Estimates for ideal, clean interfaces

| Crystal | Method | Remark | Result |
|---|---|---|---|
| cubic Ir(111) on a cubic Tl₂PtCl₆(111) substrate | surrogate r²SCAN+rVV10 | this method failed a lab check: work of separation | work of separation (WoS) 1.02 J m-2 |
| Y(0001)/sinoite-type Si₂N₂O(010) interface | surrogate r²SCAN+rVV10 | this method failed its lab check | interfacial cleavage energy 2.87 J m-2 |
| CsCl-type PrMg(110) on a cubic Ca₃SnO(110) substrate | surrogate r²SCAN+rVV10 | this method failed a lab check: work of separation | work of separation (WoS) 0.96 J m-2 |
| full-Heusler Co₂FeAl(110) on a tetragonal Sr₂ZnN₂(001) substrate | surrogate r²SCAN+rVV10 | this method failed a lab check: work of separation | work of separation (WoS) 0.99 J m-2 |
| tetragonal TaO₂(110) on a tetragonal NbTe₄(100) substrate | surrogate r²SCAN+rVV10 | - | work of separation (WoS) 0.65 J m-2 |
| Im-3m Mo(100) on P-3m1 MgI2(01-11) | surrogate r²SCAN+rVV10 | this method failed a lab check: work of separation | work of separation (WoS) 1.2 J m-2 |
| P213 PtAl(111) on F-43m ZnS(111)A | surrogate r²SCAN+rVV10 | this method failed a lab check: work of separation | work of separation (WoS) 1.45 J m-2 |
| tetragonal CrO₂(100) on a tetragonal MoSi₂(001) substrate | surrogate r²SCAN+rVV10 | - | work of separation (WoS) 2.78 J m-2 |
| rock-salt ThGe(100) on a trigonal SrMg₂As₂(10-11) substrate | surrogate r²SCAN+rVV10 | this method failed a lab check: work of separation | work of separation (WoS) 1.14 J m-2 |
| Fm-3m Rh(110) on Pm-3m Cu3Au(110) | surrogate r²SCAN+rVV10 | - | work of separation (WoS) 4.87 J m-2 |
| rock-salt NbN(100) on a cubic SiC₂N₄(100) substrate | surrogate r²SCAN+rVV10 | this method failed a lab check: work of separation | work of separation (WoS) 1.51 J m-2 |
| Be(0001) on RuSi(110) (caesium chloride structure) | surrogate r²SCAN+rVV10 | this method has passed no lab check, and failed one on pairs that react | interfacial cleavage energy 3.18 J m-2 |
| cubic AuZn(111) on a C15 PrPt₂(100) substrate | surrogate r²SCAN+rVV10 | - | work of separation (WoS) 2.85 J m-2 |
| orthorhombic Ti₃B₄(001) on an orthorhombic Ca₂Ge(100) substrate | surrogate r²SCAN+rVV10 | this method failed a lab check: work of separation | work of separation (WoS) 1.57 J m-2 |
| TiN(001)/rutile-type IrO₂(101) interface | surrogate r²SCAN+rVV10 | this method has passed no lab check, and failed one on pairs that react | interfacial cleavage energy 2.82 J m-2 |
| cubic ZrN(100) on a hexagonal NbN(10-10) substrate | surrogate r²SCAN+rVV10 | - | work of separation (WoS) 2.34 J m-2 |